Y$_2$Ge$_2$O$_7$(100) slab (Imm2, no. 44), from the bulk band edges / ML-DFT (r2SCAN) / VBM depth below vacuum: 6.94 eV
InN(010) slab (P2$_1$2$_1$2$_1$, no. 19), from the bulk band edges / ML-hybrid DFT (HSE06) / VBM depth below vacuum: 5.73 eV
Sr$_2$FeO$_4$(111) slab (P2$_1$/c, no. 14), from the bulk band edges / ML-hybrid DFT (HSE06) / VBM depth below vacuum: 5.95 eV
C$_{13}$H$_{13}$N$_3$O(10$\bar{1}$) slab (Pc, no. 7), from the bulk band edges / ML-DFT (r2SCAN) / VBM depth below vacuum: 5.28 eV
GeBaSe$_3$(102) slab (Pnma, no. 62), from the bulk band edges / ML-hybrid DFT (HSE06) / VBM depth below vacuum: 5.40 eV
LiZnAlTeO$_6$(010) slab (Pna2$_1$, no. 33), from the bulk band edges / ML-DFT (r2SCAN) / VBM depth below vacuum: 7.88 eV
ZnAl$_2$Si$_2$O$_8$(102) slab (P2$_1$/c, no. 14), from the bulk band edges / ML-DFT (r2SCAN) / VBM depth below vacuum: 8.28 eV
Bi$_3$BO$_3$P$_2$(101) slab (Pnma, no. 62), from the bulk band edges / ML-DFT (r2SCAN) / VBM depth below vacuum: 4.35 eV
Ga$_2$SiTe$_5$(12$\bar{1}$) slab (C2, no. 5), from the bulk band edges / ML-hybrid DFT (HSE06) / VBM depth below vacuum: 5.46 eV
PbBiO(InO$_3$) (Pnma, no. 62), (101) surface plane, from the bulk band edges / ML-hybrid DFT (HSE06) / VBM depth below vacuum: 5.66 eV
KMnHP3O10 (C2/c), (10-1) surface, from the bulk band edges / ML-r2SCAN+U / VBM depth below vacuum: 7.50 eV
Cs$_3$AlP$_2$(110) slab (Ibam, no. 72), from the bulk band edges / ML-hybrid DFT (HSE06) / VBM depth below vacuum: 1.72 eV
BaLa$_2$MoO$_6$(100) slab (P2$_1$/c, no. 14), from the bulk band edges / ML-r2SCAN+U / VBM depth below vacuum: 2.75 eV
La2S3 (C2/m), (010) surface, from the bulk band edges / ML-hybrid DFT (HSE06) / VBM depth below vacuum: 5.31 eV
Zn4GdRhO7 (P63/mmc), (10-10) surface, from the bulk band edges / ML-DFT (r2SCAN) / VBM depth below vacuum: 5.09 eV
RhSbSe$_3$(001) slab (Pnma, no. 62), from the bulk band edges / ML-DFT (r2SCAN) / VBM depth below vacuum: 4.91 eV